A fitted model's guesses (not simulated directly):

K2HgBr4·H2O (Pbam), (101)-oriented surface, from the bulk band edges by ML-r²SCAN -> ionization energy 6.23 eV
SrSnO3/SrTi0.25Ge0.75O3 on Sr0.5Pb0.5SnO3(001) by an ML model of a dielectric-dependent hybrid with spin–orbit coupling (remark: this method failed a lab check) -> conduction band offset ΔE_c (positive if lower in the first layer) 0.15 eV
Mo5NiP2 (P4_2), (101)-oriented surface by ML-r2SCAN+rVV10 -> work function φ 4.47 eV
β-Ga0.5Al1.5O3/β-Ga0.75Al1.25O3 interface, coherently strained to (010)-oriented β-Al0.75Ga1.25O3 by an ML model of a dielectric-dependent hybrid with spin–orbit coupling (remark: this method failed a lab check) -> conduction band offset ΔE_c (positive if lower in the first layer) -0.19 eV
Mg2WMoN4 (P-6m2) by ML-DD-r2SCANH with spin-orbit coupling -> estimated energy gap 1.11 eV
a-Fe68Y17Zr15 by ML-r²SCAN (remark: a learned potential made the glass) -> volumetric mass density 6.59 g/cm^3
orthorhombic As2O5, Mo_As defect by ML-DD-RSH-CAM (remark: further charges may be stable) -> E(+/0) - E_VBM 3.43 eV
LaPt2/ZnO(0001) interface by ML-r2SCAN with HSE06 band edges (remark: this method failed a lab check) -> electron injection barrier -0.41 eV
amorphous Si82Zr18 oxynitride with 17% N by ML-r²SCAN (remark: a learned potential made the glass) -> total dielectric constant (electronic + ionic) 6.34
Pb2NiNpO8 (Cmmm), Ni and Np on each other's sites, charge: 0 by ML-r2SCAN+U -> formation energy of a pair of neighbouring anti-site defects 2.38 eV
C6H3OP (Pnma) by ML-HSE06 -> estimated energy gap 4.51 eV
R-3m RbYS2(10-14) on P63/mmc MoTe2(0001) by ML-r2SCAN+rVV10 with HSE06 band edges -> valence band offset ΔE_v (positive if lower in the substrate) -0.32 eV